Task: estimate the ML-DFT (r2SCAN) result for bismuth oxyselenide in P$\bar{3}$m1.
Answer: high-frequency dielectric constant 10.5

Task: estimate the ML-hybrid DFT (HSE06) result for CsCr$_3$S$_5$ in C2/m.
Answer: high-frequency dielectric constant 7.26

Task: estimate the ML-r2SCAN and r2SCAN+rVV10 result for Cu$_4$ZrTe$_4$ in I$\bar{4}$2m.
Answer: high-frequency dielectric constant 10.1

Q: What does ML-DFT (r2SCAN) give for CaLaSbTe in R3m?
A: The high-frequency dielectric constant is 9.7.

Task: estimate the ML-DFT (r2SCAN) result for HfSn$_7$Se$_{16}$ in Immm.
Answer: ion-clamped dielectric constant (r²SCAN) 9.8

Q: What does ML-hybrid DFT (HSE06) give for CaIrF$_6$ in Cm?
A: The high-frequency dielectric constant is 2.25.

Task: estimate the ML-DFT (r2SCAN) result for TeP2O6 in Pm.
Answer: ion-clamped dielectric constant (r²SCAN) 3.23

Task: estimate the ML-DFT (r2SCAN) result for CdFePa$_2$O$_8$ in I$\bar{4}$.
Answer: ion-clamped dielectric constant (r²SCAN) 6.89

Task: estimate the ML-hybrid DFT (HSE06) result for Tb$_3$Si$_2$Te$_8$At in P2$_1$.
Answer: high-frequency dielectric constant 8.4

Q: What does ML-DFT (r2SCAN) give for BaBe$_2$As$_2$ in P$\bar{3}$m1?
A: The high-frequency dielectric constant is 10.1.

Task: estimate the ML-DFT (r2SCAN) result for Sr$_3$AsP in Pnma.
Answer: ion-clamped dielectric constant (r²SCAN) 6.94

Task: estimate the ML-DFT (r2SCAN) result for Nd$_2$CdO$_2$S$_2$ in P4$_2$/nmc.
Answer: ion-clamped dielectric constant (r²SCAN) 5.45

Q: What does ML-hybrid DFT (HSE06) give for CsAuS in Pmma?
A: The high-frequency dielectric constant is 4.24.

Q: What does ML-PBEsol+U, on the structure from r2SCAN give for Al$_{15}$C$_8$SbS$_8$ in C2?
A: The high-frequency dielectric constant is 7.48.

Task: estimate the ML-DFT (r2SCAN) result for potassium hexafluoropalladate(IV) in Fm$\bar{3}$m.
Answer: high-frequency dielectric constant 2.27

Task: estimate the ML-DFT (r2SCAN) result for CdSn$_3$Se$_4$ in P$\bar{1}$.
Answer: ion-clamped dielectric constant (r²SCAN) 14.7

Q: What does ML-hybrid DFT (HSE06) give for KNaMg3O4 in Cm?
A: The high-frequency dielectric constant is 2.73.

Task: estimate the ML-DFT (r2SCAN) result for PbBe$_4$TiO$_7$ in F$\bar{4}$3m.
Answer: ion-clamped dielectric constant (r²SCAN) 4.62

Q: What does ML-DFT (r2SCAN) give for Ba3Sr2Zr3Ge2O15 in C2/c?
A: The ion-clamped dielectric constant (r²SCAN) is 4.01.

Task: estimate the ML-DFT (r2SCAN) result for CaMgSc$_2$Al$_2$Si$_2$N$_8$ in P$\bar{1}$.
Answer: high-frequency dielectric constant 5.30

Task: estimate the ML-HSE06, on the structure from r2SCAN0 result for GeSiB$_2$As$_4$O$_{13}$ in P1.
Answer: ion-clamped dielectric constant from the HSE06 hybrid functional 2.65

Task: estimate the ML-hybrid DFT (HSE06) result for Li$_2$SnSe$_3$ in C2/c.
Answer: high-frequency dielectric constant 7.55

Q: What does ML-DFT (r2SCAN) give for CsTaN2 in Fd-3m?
A: The ion-clamped dielectric constant (r²SCAN) is 5.81.

Task: estimate the ML-DFT (r2SCAN) result for AgScSiS$_4$ in P2$_1$/c.
Answer: ion-clamped dielectric constant (r²SCAN) 6.42

Task: estimate the ML-DFT (r2SCAN) result for LiNbN$_2$ in R$\bar{3}$m.
Answer: high-frequency dielectric constant 9.8

Q: What does ML-DFT (r2SCAN) give for Li$_2$HgSiTe$_2$Se$_2$ in C2?
A: The high-frequency dielectric constant is 6.59.

Task: estimate the ML-hybrid DFT (HSE06) result for In$_4$Ga$_2$Si$_2$Ge$_4$O$_{21}$ in Cmmm.
Answer: high-frequency dielectric constant 3.76

Q: What does ML-DFT (r2SCAN) give for AcHf$_2$AlGaBO$_{10}$ in P$\bar{1}$?
A: The high-frequency dielectric constant is 3.81.

Q: What does ML-hybrid DFT (HSE06) give for Sn$_3$As$_4$ in P$\bar{4}$3m?
A: The high-frequency dielectric constant is 14.1.

Q: What does ML-hybrid DFT (HSE06) give for BaMnRuO6 in P312?
A: The high-frequency dielectric constant is 5.83.

Task: estimate the ML-DFT (r2SCAN) result for Ge$_7$S$_3$N$_{14}$ in Cm.
Answer: high-frequency dielectric constant 4.66

Task: estimate the ML-DFT (r2SCAN) result for Hf2(PtN2)N2 in P-3m1.
Answer: ion-clamped dielectric constant (r²SCAN) 11.1